Estimates, from a fitted model

Hint: Co₃GaHf₂ (P6₃/mmc, no. 194) has an ML-estimated out-of-plane lattice constant of 8.31 Å.